| Formula | Functional | Valence band lineup (film measured from the substrate) [eV] |
|---|---|---|
| Pn-3m Ag2O(100) on Pn-3m Cu2O(110), fit 2 | ML-r2SCAN+rVV10 with HSE06 band edges | -0.1 |
| HfO2(100) (Pca21)/orthorhombic RuP2(101) heterojunction | ML-r2SCAN+rVV10 with HSE06 band edges | -3.5 |
| rhombohedral LaAlO3(01-12)/hexagonal K3P(0001) heterojunction | ML-r2SCAN+rVV10 with HSE06 band edges | -2.4 |
| tetragonal SnO2(100)/hexagonal MoTe2(0001) heterojunction | ML-r2SCAN+rVV10 with HSE06 band edges | -3.0 |
| cubic Ca3SnO(110)/cubic MgTe2(100) heterojunction | ML-r2SCAN+rVV10 with HSE06 band edges | 1.6 |
| hexagonal BN(0001)/orthorhombic CsS(011) heterojunction | ML-r2SCAN+rVV10 with HSE06 band edges | -3.2 |
| Fm-3m LiCl(100) on P-3m1 La2O3(0001) | ML-r2SCAN+rVV10 with HSE06 band edges | -1.1 |
| Fm-3m Cs2TeCl6(100) on Fm-3m LiCl(100) | ML-r2SCAN+rVV10 with HSE06 band edges | 1.6 |
| P-3m1 MgI2(0001) on C2/c BeP2(11-1) | ML-r2SCAN+rVV10 with HSE06 band edges | -1.6 |
| cubic ZnSe(110)/tetragonal SnO(001) heterojunction | ML-r2SCAN+rVV10 with HSE06 band edges | -1.0 |
| orthorhombic Sr2In2O5(100)/cubic CaO(100) heterojunction | ML-r2SCAN+rVV10 with HSE06 band edges | 1.5 |
| cubic SrF2(111)/KScTe2(0001) (R-3m) heterojunction | ML-r2SCAN+rVV10 with HSE06 band edges | -7.2 |